Predictions of a model fitted to DFT for possibly hypothetical materials (not calculations):

ML-DFT-r2SCAN run on tetragonal V₇Re in P4/mmm, #123 finished: unscreened plasma frequency = 5.93 eV
ML-r²SCAN+rVV10 run on rhombohedral KPt₂Se₃ in R-3m, #166 finished: CBM effective mass = 0.36 m0
ML-DFT-r2SCAN run on monoclinic Li₄Hf₂Ag₄Mo₅O₂₃ in C2/c, #15 finished: estimated bandgap = 2.59 eV
ML-DFT-HSE06 run on orthorhombic CuNi₂O₃ in Ama2, #40 finished: estimated bandgap = 2.81 eV